Surrogate-model predictions

formula & functional & remark & work of separation [J/m^2] \\
\hline
KLuS2(10-14) (R-3m)/BaSiO3(001) (P2_12_12_1) stack & ML-predicted r2SCAN+rVV10 & - & 0.67 \\
Nb3Al2C(110) (P4_132)/Zr5Ge3(10-10) (P6_3/mcm) stack & ML-predicted r2SCAN+rVV10 & - & 3.73 \\
ZnTiO3(0001) covered by Cr(110) & ML-predicted r2SCAN+rVV10 & this method failed a lab check: a work of adhesion's change between two substrates & 1.23 \\
SiO2(001) (I-42d)/AgSbF6(100) (Ia-3) stack & ML-predicted r2SCAN+rVV10 & - & 1.25 \\
HoMg(110) (Pm-3m)/ScNi2(100) (Fd-3m) stack & ML-predicted r2SCAN+rVV10 & - & 2.98 \\
SrPd2(111) (Fd-3m)/Sr4P2O(001) (I4/mmm) stack & ML-predicted r2SCAN+rVV10 & this method failed a lab check: work of separation & 1.62 \\
I-42d AgGaS2(110) on P-3m1 Tm2O2S(0001) & ML-predicted r2SCAN+rVV10 & - & 0.65 \\
ScGe(010) (Cmcm)/LaRh2(111) (Fd-3m) stack & ML-predicted r2SCAN+rVV10 & - & 2.18 \\
Im-3m V(100) on Pnma PtGe(011) & ML-predicted r2SCAN+rVV10 & - & 3.39 \\
LiRhO2(0001) (R-3m)/Lu2WO6(001) (P2/c) stack & ML-predicted r2SCAN+rVV10 & - & 1.68 \\
Pt2Si(100) (I4/mmm)/TaS2(0001) (P6_3/mmc) stack & ML-predicted r2SCAN+rVV10 & - & 1.13 \\
Y2BiO2(001) (I4/mmm)/LaAlO3(110) (Pm-3m) stack & ML-predicted r2SCAN+rVV10 & this method failed a lab check: work of separation & 1.68 \\
Y2BiO2(001) (I4/mmm)/Pt2Si3(10-10) (P6_3/mmc) stack & ML-predicted r2SCAN+rVV10 & - & 2.45 \\
Zr3Si(100) (P4_2/n)/TiAl(001) (P4/mmm) stack & ML-predicted r2SCAN+rVV10 & - & 3.9 \\
Na(110) on Ga2O3(0001) (corundum structure) & ML-predicted r2SCAN+rVV10 & this method failed a lab check: a work of adhesion's change between two substrates & 1.5 \\
YGe3(010) (Cmcm)/CdS(110) (F-43m) stack & ML-predicted r2SCAN+rVV10 & this method failed a lab check: work of separation & 1.43 \\
Al(111) (Fm-3m)/LiTl(110) (Pm-3m) stack & ML-predicted r2SCAN+rVV10 & - & 1.26 \\
TbHg(100) (Pm-3m)/CuGaS2(101) (I-42d) stack & ML-predicted r2SCAN+rVV10 & this method failed a lab check: work of separation & 2.92 \\
Ti-terminated Ti2AlC(0001) covered by Pt(001) & ML-predicted r2SCAN+rVV10 & this method has passed no lab check, and failed one on pairs that react & 6.88 \\
Co(100) (Fm-3m)/PdHg(101) (P4/mmm) stack & ML-predicted r2SCAN+rVV10 & - & 2.94 \\
CoGe(001) (C2/m)/Y2BiO2(001) (I4/mmm) stack & ML-predicted r2SCAN+rVV10 & - & 2.62 \\
P-3m1 NiTe2(0001) on Fm-3m ZrN(100) & ML-predicted r2SCAN+rVV10 & - & 1.47 \\
Ce(001) on Si-ended Mo5Si3(110) (W5Si3 structure) & ML-predicted r2SCAN+rVV10 & this method has passed no lab check, and failed one on pairs that react & 2.97 \\
Ba(110) on W2B(101) (CuAl2 structure) & ML-predicted r2SCAN+rVV10 & this method has passed no lab check, and failed one on pairs that react & 2.21 \\